According to ML-r²SCAN, Au and Mn on each other's sites in MnAu6Zn (space group Pcca) (charge: 0) has a site-exchange energy for two neighboring atoms of 0.06 eV.
According to ML-r²SCAN with HSE06 band edges, a V₃Si contact on c-BN(110) (remark: this method failed a lab check) has an n-type Schottky barrier height of 3.08 eV.
At the ML-r²SCAN level, BaIrAgIn2 (space group P4/mmm) shows a G-modulus of 28.5 GPa.
According to ML-r²SCAN, amorphous Si72Ti25Sr3 oxide (remark: a learned potential made the glass) has a static relative permittivity εr of 6.07.
At the ML-HSE level, Be2AlSbTe2 (space group P63mc) shows an estimated Eg of 2.07 eV.
At the ML-r²SCAN with HSE06 band edges level, a TaPd₃ contact on O-terminated diamond(001) (remark: this method failed a lab check) shows an n-type Schottky barrier height of 2.93 eV.
At the ML-r²SCAN level, ZnCd7O8 (space group P3m1) (at 300 K) shows a lattice thermal conductivity κl in the absence of isotopic disorder of 6.2 W/(m K).
According to an ML model of a learned potential, a-S₆₃Ge₂₉Se₈ has a dens. of 2.50 g/cc.
According to ML-r²SCAN, the Na₂CuP(112̄0) surface (space group R3c, #161) has an E_vac − E_VBM of 2.32 eV.
At the ML-r²SCAN level, KPaN₂ (space group R3̄m, #166) shows a hole effective mass of 1.26 mₑ.
According to ML-r²SCAN+rVV10 with HSE06 band edges, CuAu(101) bonded to Sr-terminated SrZrO₃(101) (orthorhombic perovskite type) has an n-type Schottky barrier height of 2.33 eV.
According to ML-r²SCAN+rVV10, a neutral tantalum vacancy defect in TiTaCu₂Ge₄ (space group P4mm, #99) (Ta-rich chemical potentials) has an E_form of 2.70 eV.
At the ML model of a dielectric-dependent hybrid + spin-orbit coupling level, the junction between BaSnO₃ and Sr₀.₅Pb₀.₅ZrO₃ grown on GdScO₃(001) (remark: this method failed a lab check) shows a valence band offset of BaSnO₃ with respect to Sr₀.₅Pb₀.₅ZrO₃ of -1.67 eV.
At the ML-r²SCAN and HSE06 level, Ca₂ScTaO₆ (space group P1̄, #2) shows a clamped-ion dielectric permittivity ε(∞) of 4.02.
According to ML-r²SCAN+rVV10 with HSE06 band edges, CuAu(101) on MgWO4(010) (wolframite structure) has an n-type Schottky barrier height of 1.23 eV.
At the ML-r²SCAN+U level, Fe₃V₁₆O₃₂ (space group P1, #1) shows a G-modulus of 72 GPa.